Ag2GeTe3 [Cmc2_1] was studied in ML-r2SCAN+rVV10, where its shear modulus equals 12.9 GPa.
Within ML-r2SCAN, the calcium zinc tin sulfide Ca3Zn4SnS4 [P6_3mc] is found to have a shear modulus of 36.1 GPa.
Within ML-r2SCAN, CuZr2N3 [Immm] is found to have a shear modulus of 97 GPa.
K3BaAc2O6 [R3m] was studied in ML-r2SCAN, where its shear modulus equals 24.3 GPa.
Pd6CoSe10S4 [R3] was studied in ML-r2SCAN+rVV10, where its shear modulus equals 30.3 GPa.
the Ca-Pd-Zn compound Ca2PdZn16 [R3m] was studied in ML-r2SCAN, where its shear modulus equals 40.7 GPa.
Co2Sn2Sb8As7P [Cm] was studied in ML-r2SCAN, where its shear modulus equals 44.4 GPa.
Ca2FeC [R3m] was studied in ML-r2SCAN+rVV10, where its shear modulus equals 24.3 GPa.